Properties predicted by machine learning for materials that may not exist

According to ML-r²SCAN+rVV10, CuUSi in No. 62 has a heat of formation of -0.4 eV atom⁻¹.

According to ML-r²SCAN with HSE06's shift, a-Al$_{0.6}$Ti$_{0.3}$Si$_{0.1}$O$_{1.7}$ (remark: a learned potential made the glass; this method failed a lab check) has an estimated Tauc-plot optical bandgap of 4.4 eV.

According to ML-DFT-r2SCAN, SnZr$_4$C$_2$S in No. 187 has a bulk elastic modulus of 151 GPa.

According to ML-DFT-PBEsol, the (10$\bar{1}$0) Zn$_6$Al$_2$P$_3$ surface in No. 189 has a surface energy σ of 0.6 J m⁻².

At the ML-DFT-r2SCAN level, the (101) CuRbO surface in No. 139 shows a surface energy σ of 0.3 J m⁻².

At the ML-DFT-r2SCAN level, Pd$_7$IrSb$_8$ in No. 164 shows an intraband plasma frequency of 5.0 eV.

According to ML-r²SCAN+rVV10, In$_3$YO$_6$ in No. 11 has an electron effective mass m* of 0.3 m0.

According to ML-DD-RSH-CAM, Cd on Ag's site in Ag2SO3 in P21/c (remark: further charges may be stable) has a (+/0) charge transition level above the VBM of 3.1 eV.

At the ML-r²SCAN+rVV10 level, the (153) PdAg$_2$Ba$_6$ surface in No. 69 shows a surface energy σ of 0.4 J m⁻².

At the ML-r²SCAN with HSE06 band edges level, the point defect Sr$_{Ca}$ in Sr$_2$CaAs$_2$O$_8$ in No. 166 (under the most favorable growth conditions for the defect) (remark: further charges may be stable) shows a ΔH$_f$ (E$_F$ = E$_{VBM}$ + E$_g$/2) of 0.0 eV.

According to ML-HSE06 with spin–orbit coupling, Si0.25Ge0.75/ZnSe0.9375Te0.0625 on Si0.25Ge0.75(001) (remark: this method failed a lab check) has a conduction band discontinuity ΔE$_c$ (positive if higher in ZnSe$_{0.9375}$Te$_{0.0625}$) of 0.0 eV.

At the ML-r²SCAN+rVV10 level, Ca$_4$GeI$_4$ in No. 12 shows an electron effective mass m* of 0.5 m0.